Estimates for ideal, clean interfaces

Task: estimate the estimated r²SCAN+rVV10 result for cubic La (111) grown on tetragonal CuAl₂ (101).
Answer: work of separation 2.5 J/m2

Task: estimate the estimated r²SCAN+rVV10 result for tetragonal Sn (110) grown on cubic LaSe (100).
Answer: work of separation 1.2 J/m2

Task: estimate the estimated r²SCAN+rVV10 result for cubic Nb₃Sn (110) grown on orthorhombic Y₃TaO₇ (100) (remark: this method failed a lab check: work of separation).
Answer: work of separation 2.1 J/m2

Task: estimate the estimated r²SCAN+rVV10 result for cubic InP (110) grown on cubic BaZrO₃ (100).
Answer: work of separation 0.7 J/m2

Task: estimate the estimated r²SCAN+rVV10 result for bcc Cr (100) grown on tetragonal Cu₂ZnSiTe₄ (001) (remark: this method failed a lab check: work of separation).
Answer: work of separation 1.8 J/m2

Q: What does estimated r²SCAN+rVV10 give for tetragonal MnIr (110) grown on hexagonal Mg (101̄0)?
A: The work of separation is 3.1 J/m2.

Task: estimate the estimated r²SCAN+rVV10 result for tetragonal Ta₅Si₃ (211) grown on cubic Li₂Se (111) (remark: this method failed a lab check: work of separation).
Answer: work of separation 0.9 J/m2

Task: estimate the estimated r²SCAN+rVV10 result for TiSi₂ (010) (Fddd) grown on cubic HfN (100).
Answer: work of separation 2 J/m2